This document contains no calculations or measurements, only machine-learned estimates of what each named method would give. Some random noise has been added.

Note on Mo(110) deposited over an amount of B equivalent to 1/3 ML on Mo-ended SrMoO3(001) (cubic perovskite structure) (remark: not checked against measurements): impurity-modified work of separation with ML-estimated r2SCAN is 3.19 J/m².
As for Rh(111) on lithium niobate-type LiTaO3(10-10) with N at a coverage of 2/3 ML where the two meet (remark: this method failed a lab check: a work of adhesion's change between two substrates), the relaxed work of separation (impurity left on the energetically preferred surface) with ML-estimated r2SCAN+rVV10 comes out at about 0.4 J/m².
In the ML-estimated r2SCAN+rVV10 description of the TiAl(101)-on-rhombohedral trifluoride-type AlF3(01-12) interface carrying B at 2.8 atoms per nm² (remark: this method failed a lab check: a work of adhesion's change between two substrates), the work of separation (relaxed, with the impurity staying on whichever surface gives the lower energy) is 0.9 J/m2.
When Al(001) on B-ended AlB2(0001) (aluminium diboride structure) with 0.45 ML of H trapped beneath the film (remark: not checked against measurements) is treated with ML-estimated r2SCAN, the impurity-modified work of separation is 1.5 J/m².
The ML-estimated r2SCAN value of the relaxed work of separation (cost per unit area of detaching the film, with the impurity on the more favourable face) for the interface between K(110) and LaB6(111) (calcium hexaboride structure) containing an amount of B equivalent to 4.00 ML (remark: not checked against measurements) is 1.3 J/m².
The ML-estimated r2SCAN value of the relaxed work of adhesion for In(101) on Ta-ended tungsten carbide-type TaN(0001) with 7.5e14 atoms/cm² of Cl between them (remark: not checked against measurements) is 0.2 J/m2.
Density functional theory with ML-estimated r2SCAN puts the impurity-modified work of separation for a layer of TiN(001) on a substrate of SiO2(0001) (quartz structure) with 0.54 ML of P sandwiched between them (remark: not checked against measurements) at 0.03 J/m².
With the ML-estimated r2SCAN functional, the relaxed film-substrate work of separation for a film of Ce(111) on C54-type TiSi2(111) with Cl impurities at 2.2e14 cm⁻² at the interface (remark: not checked against measurements) works out to 2.1 J/m².
The work of separation after relaxation that ML-estimated r2SCAN+rVV10 assigns to Zn(0001) in contact with orthorhombic perovskite-type LaScO3(100) across an interface containing 6.6e14 S atoms per square centimetre (remark: this method failed a lab check: a work of adhesion's change between two substrates) is 1.09 J/m2.
With exchange and correlation described by ML-estimated r2SCAN, the relaxed work of separation (impurity left on the energetically preferred surface) for Cr(110) on VN(110) (rock salt structure) with 11.3 atoms/nm² of H between them (remark: not checked against measurements) is 2.3 J/m2.
For Pt(111) in contact with rock salt-type VN(001) across an interface containing Ti impurities at 9.8e14 cm⁻² (remark: not checked against measurements), we find the ML-estimated r2SCAN relaxed work of separation (cost per unit area of detaching the film, with the impurity on the more favourable face) to be about 2.2 J/m².
The predicted film-substrate work of separation (including relaxation, with the impurity remaining on the surface where it is more stable) for the Cr(110)-on-KCl(110) (rock salt structure) interface carrying 4.5 atoms of H per square nanometre (remark: this method failed a lab check: a work of adhesion's change between two substrates), using ML-estimated r2SCAN+rVV10, is 0.47 J/m2.
The ML-estimated r2SCAN prediction for the work of separation of the Al(111)/N-ended Ti3AlN(001) (antiperovskite structure) stack with an amount of F equivalent to 0.42 ML between the layers (remark: not checked against measurements) is about 0.6 J/m2.
According to ML-estimated r2SCAN+rVV10, the relaxed work of separation for the La(111)-on-rock salt-type TaC(110) interface carrying 1 ML of O (remark: this method has passed no lab check, and failed one on pairs that react) equals 3.5 J/m².
Our ML-estimated r2SCAN estimate of the relaxed separation work for Bi(0001) on MnP-type NiSi(011) with a sheet density of 6.8e14 Cl atoms per cm² where the two meet (remark: not checked against measurements) is about 0.1 J/m².
According to ML-estimated r2SCAN, the film-substrate work of separation (including relaxation, with the impurity remaining on the surface where it is more stable) for the Sn(100)/Ti-ended 211 MAX-type Ti2GaC(0001) junction incorporating 7.2 atoms/nm² of Cl (remark: not checked against measurements) equals 0.3 J/m².
We report the ML-estimated r2SCAN+rVV10 relaxed work of separation for Ag(111) on fluorite-type NiSi2(111) with 8.0 atoms of O per square nanometre where the two meet (remark: this method has passed no lab check, and failed one on pairs that react) as 1.25 J/m2.
